# Values estimated by a neural network for known or invented materials (not simulated directly)

With ML-r²SCAN, we obtain for YAg2Au3 (P4/mmm) an ω<sub>p</sub> of 5.79 eV.
With ML-r²SCAN, we obtain for Sr2HfIrCu4 (Amm2) an ω<sub>p</sub> of 3.36 eV.
Calculations on Ti<sub>2</sub>Pd<sub>6</sub>Sn (C2/m) with ML-r²SCAN yield an ω<sub>p</sub> of 2.92 eV.
With ML-r²SCAN, we obtain for BaZnSbTe4 (I4/mcm) an ω<sub>p</sub> of 2.58 eV.
Calculations on YMg<sub>4</sub>Pt<sub>2</sub> (Pm-3m) with ML-r²SCAN yield an ω<sub>p</sub> of 4.57 eV.
With ML-r²SCAN, we obtain for MgZr<sub>8</sub>Mn<sub>2</sub>Ag (I4/mcm) an ω<sub>p</sub> of 2.02 eV.
Calculations on Ta<sub>2</sub>ReZn<sub>8</sub> (C2/m) with ML-r²SCAN yield an ω<sub>p</sub> of 3.20 eV.
With ML-r²SCAN, we obtain for Ta<sub>2</sub>Ru<sub>3</sub>Sn (P6<sub>3</sub>/mmc) an ω<sub>p</sub> of 3.17 eV.